ScAl3N4 [No. 121], Vac_N center | ML-r²SCAN with HSE06 band edges (remark: further charges may be stable) | transition level above valence band (+1/0) 3.6 eV
Zr5Si4 [No. 193] | ML-r²SCAN+rVV10 | formation energy -0.9 eV/atom
Pnma LaYO3(110) on F-43m ZnS(111)A | ML-r²SCAN+rVV10 with HSE06 band edges | valence offset (film less substrate) -1.4 eV
a-Ta33S46Sb21 | ML-r²SCAN with HSE06's shift (remark: a learned potential made the glass; this method failed a lab check) | predicted Tauc gap 1.8 eV
crystalline Ga/HfSiO4, with 2 interfacial O atoms per nm² | ML-r2SCAN (remark: a learned potential made the glass; this method failed a lab check) | effective work function 4.7 eV
Pd2B(010)/NbB(001) stack, lattice match 4 | ML-r²SCAN+rVV10 (remark: this method failed a lab check) | work of separation 3.6 J/m²
In2Ru2O7 [Fd-3m], Ru and In on each other's sites, charge: 0 | ML-r2SCAN | energy to exchange two nearby atoms 2.3 eV
NaBa4O4F [No. 87], (110) surface | ML-PBEsol | surface energy 0.4 J/m2
Tl(0001)/Sr2TiO4(001) stack | ML-r²SCAN+rVV10 with HSE06 band edges | electron barrier 0.9 eV
LaCu2(0001)/hexagonal BN(0001) stack, lattice match 2 | ML-r²SCAN+rVV10 (remark: this method failed a lab check) | work of separation 0.4 J/m²
amorphous 79HfO2-21WO3 (mol%) | ML-r²SCAN+rVV10 (remark: a learned potential made the glass) | density 8.4 g/cm³
Rb4IrO4 [No. 87] | ML-r²SCAN and HSE06 | electronic permittivity 3.3